Rough figures, taken from calculations and perturbed at random

Within approximate HSE06, boron at a gallium site next to sulfur in place of one nitrogen atom in wurtzite GaN in P63mc is found to have a complex binding energy with E_F at the conduction band's bottom of 0.46 eV.
Boron in place of one carbon atom paired with a H_i interstitial in 4H-SiC in P63mc was studied in approximate HSE06, where its neutral-state association energy equals 3.2 eV.
An Al_Hf substitution paired with a vacancy on the O site in o-HfO2 in Pca21 was studied in approximate HSE06 (remark: the host may rearrange around Al_Hf(+1)), where its pair binding energy for a Fermi level at the host's own trapped hole's level equals 0.96 eV.
Within approximate HSE06, Al substituting for Ga paired with Al at a site normally held by Ga at nearest-neighbour distance in β-Ga2O3 is found to have a binding energy for E_F pinned at the conduction band's bottom of 0.28 eV.
Within approximate HSE06, a vacancy on the O sublattice and F on the O sublattice side by side in α-Al2O3 in R-3c (remark: F_O–v_O(-2) has rearranged away from the named sites; at or just beyond a band edge in HSE06) is found to have a transition level below conduction band (-2/-3) of 0.06 eV.
The nearest-neighbour pair of Zn occupying one Al site and the N monovacancy in wurtzite AlN in P63mc was studied in approximate HSE06, where its binding energy, neutral complex from neutral partners equals 4.86 eV.
A missing Y atom beside a Si atom occupying an Y site in C-type Y2O3 was studied in approximate HSE06 (remark: the host may rearrange around Si_Y–v_Y(-4); Si_Y–v_Y(-4) may not be converged), where its binding energy associated with Si_Y(-1) + v_Y(-3) → Si_Y–v_Y(-4) equals 0.01 eV.
A complex of a single Cl atom replacing O and interstitial H at nearest-neighbour separation in monoclinic ZrO2 was studied in approximate HSE06, where its association energy for Cl_O(+1) + H_i(+1) → Cl_O–H_i(+2) equals -0.16 eV.
Ge substituting Ni and migrating via a Ni vacancy in fcc Ni was studied in approximate r2SCAN, where its migration enthalpy (in all three dimensions) equals 1.03 eV.
Within approximate HSE06, the Zr_Si-V_O complex in α-quartz SiO2 (remark: Zr_Si–v_O(+2) may not be converged) is found to have a reaction energy gain for Zr_Si(0) + v_O(+2) → Zr_Si–v_O(+2) of 1.75 eV.
N on Si's site next to Se on Si's site in diamond cubic Si was studied in approximate HSE06, where its binding energy associated with N_Si(0) + Se_Si(0) → N_Si–Se_Si(0) equals 2.5 eV.
Mg at a site normally held by B immediately neighbouring Mg occupying one B site in bulk hexagonal BN was studied in approximate HSE06 (remark: the host may rearrange around Mg_B–Mg_B(+1); Mg_B–Mg_B can rearrange into a lower defect), where its distance of the +1/0 level below the conduction band equals 4.07 eV.